Predictions of a model fitted to DFT.

the GaAs₁₋ₓPₓ (x = 0.0625)–AlₓGa₁₋ₓP (x = 0.8125) heterointerface on a (110) Ge substrate was studied in ML-HSE06 + spin-orbit coupling (remark: this method failed a lab check), where its valence band step from Al₀.₈₁₂₅Ga₀.₁₈₇₅P to GaAs₀.₉₃₇₅P₀.₀₆₂₅ equals 0.81 eV. orthorhombic ordered Ga₂Te₂Se₀.₅S₀.₅ [Imm2, No. 44] was studied in ML-r2SCAN and r2SCAN+rVV10, where its optical dielectric constant equals 8.2. Within ML-r2SCAN, trigonal Fr₂Hg₂Ge₂O₇ [P-3m1, No. 164] is found to have a r2SCAN high-frequency relative permittivity of 3.41. monolayer Bi2Te3 on TiSe2 was studied in ML-r2SCAN+rVV10 with HSE06 band edges (remark: this method failed a lab check), where its Schottky barrier Φ_n equals 0.26 eV. Within ML-r2SCAN, tetragonal YAl₂Ge [I-4m2, No. 119] is found to have an E_f of -0.47 eV/atom. Within ML-HSE06 on a learned potential's paths, Se vacancy diffusion in rhombohedral Pb₂P₂Se₆ [R-3, No. 148] (ion charge: -2, path: the easiest) is found to have a migration energy barrier of 0.88 eV. Within ML-r2SCAN+rVV10, K₃P(0001) on top of P₂O₅(100) (remark: this method failed a lab check) is found to have an ideal work of separation of 0.39 J/m2. Within ML-r2SCAN+rVV10 with HSE06 band edges, Pmc21 ScAlN2(010) [wurtzite (10-10)] on I-42d CuBS2(103) is found to have a valence band step from CuBS₂ to ScAlN₂ of -0.43 eV.